Surrogate-model predictions for materials that may not exist (not first-principles results).

Ba(110) on Pb-ended PbTiO3(100) (tetragonal perovskite structure) by ML-r²SCAN+rVV10 with HSE06 band edges → n-SBH 0.44 eV
Ir(111)/ZnO(10−10) (wurtzite structure) interface by ML-r²SCAN+rVV10 with HSE06 band edges → n-SBH 0.52 eV
Sr(111)/LiF(001) (rock salt structure) interface by ML-r²SCAN+rVV10 with HSE06 band edges → n-SBH 4.25 eV
Pd(001)/Al2O3(11−20) (corundum structure) interface by ML-r²SCAN+rVV10 with HSE06 band edges → n-SBH 3.82 eV